Within ML-r²SCAN+rVV10, Mn2ZnCu2NiSe6 in P-6m2 is found to have a shear modulus μ of 22 GPa.
Within ML-r²SCAN+rVV10 with HSE06 band edges, ZrIr3 (110)/Zr2N2S (0001) (remark: this method failed a lab check) is found to have an electron barrier height of 0.1 eV.
amorphous Al2O3 covered by Y3Nb was studied in ML-DFT (r2SCAN) (remark: a learned potential made the glass), where its ideal work of separation with unrelaxed surfaces equals 3.9 J/m².
Ag(001) on SrF2(110) (fluorite structure) was studied in ML-r²SCAN+rVV10 (remark: this method failed a lab check), where its reversible work per unit area to separate the interface into two free surfaces equals 0.4 J/m².